| compound | symmetry | system | method | remark | result |
|---|---|---|---|---|---|
| amorphous 55ZnO–31GeO2–9SrO–5ZrO2 (mol%) | - | - | ML-r2SCAN+rVV10 | a learned potential made the glass | Young's modulus (Y) 81 GPa |
| amorphous 68.1La2O3–31.9ZrO2 (mol%) | - | - | ML-r2SCAN+rVV10 | a learned potential made the glass | Young's modulus (Y) 86 GPa |
| trigonal MgBr2(0001) on a corundum-type Mg4Nb2O9(0001) substrate | - | - | ML-r2SCAN+rVV10 | this method failed a lab check | work of separation per unit area 0.32 J m-2 |
| rhombohedral Bi3Se4(0001) on a wolframite InNbO4(010) substrate | - | - | ML-r2SCAN+rVV10 | this method failed a lab check | work of separation per unit area 0.40 J m-2 |
| SrMn(PO4)2 | P-1 | interstitial Cu | ML-HSE | further charges may be stable | transition level ε(0/-) measured from the VBM 2.82 eV |
| junction between ZnO and Mg0.375Hg0.25Zn0.375O on a (10−10) HgO substrate | - | - | ML-HSE06+SOC | this method failed a lab check | conduction band offset ΔEc (positive if lower in ZnO) -0.16 eV |
| RhIn2 | Cmce | neutral In vacancy, In-rich | ML-r²SCAN | - | formation enthalpy 1.78 eV |
| amorphous SiO2/HfO2 with a mixed-oxide dipole layer (75% Al, 25% Ba) | - | - | ML-r²SCAN | a learned potential made the glass; this method failed a lab check; the HfO2 is largely crystalline | shift in threshold voltage -0.402 V |
| Y2Ru2Zn2C | C2/m, No. 12 | - | ML-r²SCAN | - | bulk modulus B 113 GPa |
| cubic InAs(110) on a zinc-blende BeTe(110) substrate | - | - | ML-r2SCAN+rVV10 | this method failed a lab check | work of separation per unit area 0.87 J m-2 |
| AsCaO2 | R-3m, No. 166 | - | ML-r²SCAN | - | plasma frequency ωp 4.30 eV |
| La2Cu(SeO3)4 | P21/c, No. 14 | - | ML-r²SCAN | - | predicted energy gap 1.89 eV |
| CuGa2 on BAs(110) | - | - | ML-r²SCAN | - | interface energy 1.06 J m-2 |
| Hf2Pt2GaSb | I-42d, No. 122 | - | ML-r²SCAN | - | predicted energy gap 1.15 eV |
| BiNbO4 (bismuth niobate) | P-1, No. 2 | interstitial H atom | ML-HSE | further charges may be stable | transition level ε(0/-) measured from the VBM 3.54 eV |
| F-43m BeSe(110) on Pm-3m LaAlO3(110) | - | - | ML-r2SCAN+rVV10 with HSE06 band edges | - | valence band offset ΔEv (positive if lower in LaAlO3) 2.84 eV |
| junction between InxAl1−xP (x = 0.625) and InxAl1−xAs (x = 0.8125) on a (110) InP substrate | - | - | ML-HSE06+SOC | this method failed a lab check | valence band offset ΔEv (positive if lower in In0.8125Al0.1875As) -0.54 eV |
| MnBO3 | R-3, No. 148 | interstitial Al atom | an ML model of the study of a defect (r2SCAN, against HSE06's band edges) | further charges may be stable | defect formation energy at mid-gap under the most favorable growth conditions 3.20 eV |
| MnGa4CoO8 | Fd-3m, No. 227 | - | ML-PBEsol+U | without LO-TO splitting | highest-frequency Γ mode without LO–TO splitting 689 cm^-1 |
| film of fcc Pt(110) on tetragonal Ba4As2O(001) | - | - | ML-r2SCAN+rVV10 with HSE06 band edges | this method failed a lab check | barrier height ΦBn 0.38 eV |
| amorphous Co29Ti41Si30 | - | - | ML-r²SCAN | a learned potential made the glass; the modulus is about 15% above a fully relaxed glass's | Young's modulus (Y) 166 GPa |
| InGaGe2Te | C2221 | (101) surface | ML-r2SCAN+rVV10 | - | γ_surf 0.71 J m-2 |
| MgHgMn2Te4 | I-4 | - | ML-r2SCAN+rVV10 | - | bulk modulus B 41.7 GPa |
| Ca3Hf2TiV2O14 | P21, No. 4 | - | ML-HSE | - | optical dielectric constant 4.26 |